Values estimated by a neural network for real and hypothetical materials:

Q: What does ML-r2SCAN meta-GGA give for Ag7Zn2Ga2 (space group Imm2)?
A: The rigidity modulus is 27 GPa.

Q: What does ML-r2SCAN meta-GGA give for ZnLa4Si3 (space group Pmm2)?
A: The rigidity modulus is 36 GPa.